| Formula | Space group | System | Method | Remark | Result |
|---|---|---|---|---|---|
| Y3CuO6 | P2/m | - | ML-r²SCAN with spin–orbit coupling | - | conduction spin splitting 0.0 meV |
| Sr5Mg4Al | P4/mmm, tetragonal | - | ML-r²SCAN | - | elastic constant (C66) 24.7 GPa |
| Ba3Sr2CaTe6 | C2/m, monoclinic | - | ML-r²SCAN+rVV10 shifted to the HSE06 gap | - | direct absorption at 589 nm 0.0 per μm |
| BaCaHgCl2O2 | P-3, trigonal | - | ML-r²SCAN | - | hydrostatic bulk modulus 42 GPa |
| BaZnOS | P63mc, hexagonal | - | ML-r²SCAN | - | electron polaron binding 56 meV |
| Ca2Mn12Al15Ag | P1, triclinic | - | ML-r²SCAN | - | resistivity times mean free path along best axis 33.1 ×10⁻¹⁶ Ω m² |
| Ca2Pd2Pt(101) | Immm, orthorhombic | - | ML-r²SCAN | - | tensile surface stress averaged over directions 1.46 N/m |
| Tl4Ta2Te11(110) | P-1, triclinic | from the bulk band edges | ML-HSE06 | - | electron affinity 3.80 eV |
| Ag2CdSnS4 | Pmn21, orthorhombic | - | ML-r²SCAN | - | largest longitudinal e 0.44 C/m² |
| Pt3Sn2Si2 | C2/m, monoclinic | - | ML-r²SCAN | - | states at Fermi level 0.303 per eV per atom |
| Rb7Ti14BiTe14As7 | Cm, monoclinic | - | ML-r²SCAN+rVV10 | - | resistivity times mean free path along worst axis 488 ×10⁻¹⁶ Ω m² |
| YIrRh2Al4 | R-3m, rhombohedral | - | ML-r²SCAN | probably metallic, and in good metals electrons carry most of the heat | minimum lattice thermal conductivity 1.05 W/(m K) |
| Sc4Ir4SnSb3 | P-43m, cubic | - | ML-r²SCAN | - | reflectance (450 nm) 44.6 % |
| Sr2Y2AlIn2Ga | P1 | - | ML-r²SCAN | - | elastic constant (C33) 78 GPa |
| Fr2NaScBr6 | Fm-3m | - | ML-r²SCAN+rVV10 | - | distance to the next valence band 0.000 eV |
| Sc3CuGa5 | P-62m, hexagonal | - | ML-r²SCAN | - | permittivity at 633 nm (ε1) 5.1 |
| monoclinic SrGeO3(11-1)/orthorhombic Bi2TeO6(010) interface | - | - | ML-r²SCAN+rVV10 | - | interface dipole -1.03 eV |
| CaH2 | Pnma, orthorhombic | - | ML-r²SCAN | - | bulk over shear modulus 1.34 |
| LaAsGa2 | P-1 | - | ML-r²SCAN | - | sunlight absorbed by an opaque piece 48.6 % |
| ClOF3 | P212121 | - | ML-r²SCAN+rVV10 | - | widest phonon gap 270 cm-1 |
| Sr6Li2Pa3P15 | Fddd, orthorhombic | at T = 300 K | ML-r²SCAN+rVV10 | - | heat capacity weighted anharmonic linewidth percent of frequency 1.64 |
| PdCo3P4 | I-43m, cubic | - | ML-r²SCAN | - | states at Fermi level 0.434 per eV per atom |
| Nb2Ir2InSb | I-42d, tetragonal | - | ML-HSE06 | - | predicted least direct gap with spin-orbit coupling 0.87 eV |
| ordered PdSn0.5Ge0.5 | P21/c, monoclinic | - | ML-r²SCAN | - | highest plasma frequency 4.89 eV |